Surrogate-model predictions

wurtzite GaN [P63mc], interstitial Cl next to interstitial Ga | estimated hybrid DFT (HSE06) (remark: shallow levels aren't counted) | (+4/+3) charge transition level above the VBM: 0.9 eV
C [Fd-3m, No. 227], phosphorus–cobalt complex (P_C–Co_i) | ML-hybrid DFT (HSE06) (remark: shallow levels aren't counted) | (+1/0) charge transition level above the VBM: 2.98 eV
rhombohedral perovskite AlLaO3, oxygen–sulfur complex (O_La–S_O) | ML-estimated hybrid DFT (HSE06) (remark: shallow levels aren't counted) | (+1/0) charge transition level above the VBM: 2.37 eV
bixbyite In2O3 [Ia-3], C on O's site next to Ca on In's site | surrogate hybrid DFT (HSE06) (remark: shallow levels aren't counted) | (+5/+3) charge transition level above the VBM: 2.01 eV
alpha-Al2O3 [R-3c], Cl on O's site next to interstitial O | ML-predicted hybrid DFT (HSE06) (remark: shallow levels aren't counted) | (+3/+2) charge transition level above the VBM: 0.15 eV
bixbyite Y2O3, nitrogen–nickel complex (N_O–Ni_Y) | ML-estimated hybrid DFT (HSE06) (remark: shallow levels aren't counted) | (-3/-4) charge transition level above the VBM: 5.58 eV
wurtzite AlN [P63mc], Cl on N's site next to Si on Al's site | ML-hybrid DFT (HSE06) (remark: shallow levels aren't counted) | (+3/+1) charge transition level above the VBM: 3.44 eV
wurtzite BeO, scandium–vacancy complex (Sc_Be–Vac_Be) | ML-predicted hybrid DFT (HSE06) (remark: shallow levels aren't counted) | (+2/+1) charge transition level above the VBM: 0.33 eV
InGaZnO4 [P2/m], Na on In's site next to P on Zn's site, an ordered alloy | ML-predicted hybrid DFT (HSE06) (remark: shallow levels aren't counted) | (+2/+1) charge transition level above the VBM: 0.18 eV
hafnon (HfSiO4), molybdenum–phosphorus complex (Mo_Hf–P_Si) | ML-hybrid DFT (HSE06) (remark: shallow levels aren't counted) | (+3/+2) charge transition level above the VBM: 2.11 eV
cubic ZnS, lutetium–zinc complex (Lu_Zn–Zn_i) | estimated hybrid DFT (HSE06) (remark: shallow levels aren't counted) | (+1/0) charge transition level above the VBM: 3.12 eV
Si, fluorine–manganese complex (F_i–Mn_i) | ML-hybrid DFT (HSE06) (remark: shallow levels aren't counted) | (+2/+1) charge transition level above the VBM: 0.09 eV
rutile GeO2 [P42/mnm, No. 136], scandium–hydrogen complex (Sc_Ge–H_i) | ML-predicted hybrid DFT (HSE06) (remark: shallow levels aren't counted) | (+1/0) charge transition level above the VBM: 0.23 eV
monoclinic HfO2 [P21/c, No. 14], barium–hafnium complex (Ba_Hf–Hf_i) | estimated hybrid DFT (HSE06) (remark: shallow levels aren't counted) | (+1/0) charge transition level above the VBM: 4.21 eV
sinoite (Si2N2O), carbon–lithium complex (C_O–Li_i) | estimated hybrid DFT (HSE06) (remark: shallow levels aren't counted) | (+2/+1) charge transition level above the VBM: 0.05 eV
zircon (ZrSiO4), magnesium–sodium complex (Mg_Zr–Na_Zr) | surrogate hybrid DFT (HSE06) (remark: shallow levels aren't counted) | (-1/-2) charge transition level above the VBM: 1.39 eV
monoclinic ZrO2 [P21/c, No. 14], iron–titanium complex (Fe_Zr–Ti_Zr) | ML-estimated hybrid DFT (HSE06) (remark: shallow levels aren't counted) | (0/-1) charge transition level above the VBM: 1.28 eV
cubic Sc2O3 [Ia-3, No. 206], magnesium–vacancy complex (Mg_Sc–Vac_Sc) | ML-estimated hybrid DFT (HSE06) (remark: shallow levels aren't counted) | (-2/-4) charge transition level above the VBM: 2.13 eV
MgO, beryllium–fluorine complex (Be_Mg–F_O) | ML-hybrid DFT (HSE06) (remark: shallow levels aren't counted) | (+1/0) charge transition level above the VBM: 5.7 eV
zinc-blende AlAs [F-43m], Mo on Al's site next to a vacancy of Al | ML-hybrid DFT (HSE06) (remark: shallow levels aren't counted) | (+2/+1) charge transition level above the VBM: 0.13 eV
CuAu-I ordered InGaAs2 [P-4m2], Te on As's site next to interstitial H, an ordered alloy | ML-hybrid DFT (HSE06) (remark: shallow levels aren't counted) | (+2/0) charge transition level above the VBM: 0.54 eV
beta-SiC, chlorine–chlorine complex (Cl_C–Cl_C) | estimated hybrid DFT (HSE06) (remark: shallow levels aren't counted) | (+2/+1) charge transition level above the VBM: 2 eV
quartz (SiO2) [P3221, No. 154], magnesium–selenium complex (Mg_Si–Se_O) | ML-hybrid DFT (HSE06) (remark: shallow levels aren't counted) | (+1/0) charge transition level above the VBM: 2.58 eV
ZnO, molybdenum–tin complex (Mo_Zn–Sn_Zn) | surrogate hybrid DFT (HSE06) (remark: shallow levels aren't counted) | (+4/+3) charge transition level above the VBM: 1.05 eV
2H-WSe2, defect pair of interstitial carbon and interstitial vanadium | ML-predicted hybrid DFT (HSE06) (remark: shallow levels aren't counted) | (+3/+2) charge transition level above the VBM: 0.12 eV
ZnTe [F-43m], B on Zn's site next to Ti on Zn's site | ML-estimated hybrid DFT (HSE06) (remark: shallow levels aren't counted) | (+3/+2) charge transition level above the VBM: 0.14 eV
ZnSe, indium–niobium complex (In_Zn–Nb_Zn) | surrogate hybrid DFT (HSE06) (remark: shallow levels aren't counted) | (+2/+1) charge transition level above the VBM: 1.58 eV
diamond-cubic Ge [Fd-3m], Sn on Ge's site next to interstitial vanadium (V, which isn't a vacancy) | ML-hybrid DFT (HSE06) (remark: shallow levels aren't counted) | (+2/+1) charge transition level above the VBM: 0.25 eV
ordered Hf0.5Zr0.5O2 [Pc, No. 7], magnesium–titanium complex (Mg_Hf–Ti_Zr), modeled as an ordered alloy | ML-hybrid DFT (HSE06) (remark: shallow levels aren't counted) | (-3/-4) charge transition level above the VBM: 5.47 eV
β-Si3N4, lanthanum–sulfur complex (La_Si–S_N) | surrogate hybrid DFT (HSE06) (remark: shallow levels aren't counted) | (0/-2) charge transition level above the VBM: 5 eV
2H-WS2 [P63/mmc, No. 194], indium–niobium complex (In_W–Nb_W) | surrogate hybrid DFT (HSE06) (remark: shallow levels aren't counted) | (-1/-2) charge transition level above the VBM: 0.37 eV
GaAs, barium–silicon complex (Ba_Ga–Si_As) | ML-hybrid DFT (HSE06) (remark: shallow levels aren't counted) | (-1/-2) charge transition level above the VBM: 1.02 eV